Within ML-DFT-r2SCAN, a (201̄) slab of NaMo₂Br₂O₁₀H₂ in C2/m, monoclinic (from the bulk band edges) is found to have an E_vac − E_CBM of 5.15 eV.
Within ML-r2SCAN+rVV10 shifted to the HSE06 gap, ordered Ba₀.₅Sr₀.₅Re₂O₈ in Pmc2₁, orthorhombic is found to have a maximum theoretical PV efficiency for a 0.5-micrometer-thick absorber (direct absorption only) of 0.0 %.